Crystal; Space group; Theory; Estimated band gap [eV]
Se₉H₁₄O₆; P2₁; ML-HSE06 hybrid DFT; 2.31
ordered La₂NbTe₀.₅S₃.₅As; Pmmm; ML-HSE06 hybrid DFT; 0.00
Fr3CsZn2Sn2S8; P21; ML-HSE06 hybrid DFT; 3.30
SbIr₃S₅; P2/m; ML-HSE06 hybrid DFT; 0.89